Neural-network predictions for materials that may not exist (not calculations):

With ML-r2SCAN, we obtain for intermetallic Y₂PtIn₃Al₄ (space group #115) a longitudinal elastic wave velocity (v_l) of 4.33 km/s.
Calculations on Ag3InZrO5 (space group P31m) with ML-r2SCAN yield a cohesive energy (E_coh) of 4.67 eV atom⁻¹.
Calculations on PtNi2Rh (space group I4/mmm) with ML-r2SCAN yield a cell volume per atom of 12.8 Å^3/atom.
With ML-r2SCAN, we obtain for the calcium rhodium molybdenum antimonide Ca₃Rh₂Mo₂Sb₄ (space group #1) a total density of states (TDOS) at E_F of 0.383 per eV per atom.
Calculations on intermetallic Hf₃Ta₂Al₆Re (space group #156) with ML-r2SCAN yield a μ_0M_s of 0.021 T.
Calculations on Zn(0001) on CaF2(111) (fluorite structure) with ML-r²SCAN+rVV10 yield a metal–substrate distance of 2.73 Å.
With ML-r2SCAN, we obtain for Mg4TiIn5 (space group P4/mmm) an interband imaginary permittivity ε″ at 1 eV of 53.1.
With ML-r²SCAN + SOC, we obtain for B8H8Ag2N6O11Zn (space group P-1) a r2SCAN band gap with spin-orbit coupling of 3.44 eV.